Compound; Symmetry; Functional; Frequency of the most intense IR-active phonon [cm-1]
Rb3Tl2Br9; P-3m1; ML-r2SCAN+rVV10 and r2SCAN; 145
CaPd2F6; C2/c; ML-r2SCAN; 489
aluminum monoxycarbide (Al2CO); R-3m; ML-r2SCAN; 657
CsLi3S2; P2; ML-r2SCAN; 336
ErAlGeO5; Pbam; ML-r2SCAN; 524
La5SbO6; Pbcn; ML-r2SCAN; 270
V2RuSi6; C222; ML-r2SCAN; 307
Fr4ZnCdSn2Se4S4; P-1; ML-r2SCAN+rVV10 and r2SCAN; 314
ZnCoTeO6; P-31c; ML-r2SCAN+U and HSE06; 547
Cu2HgSiSe2S2; C2; ML-r2SCAN; 457
KCu2VS4; Ama2; ML-r2SCAN; 446
ZnHfWO6; P42nm; ML-r2SCAN; 317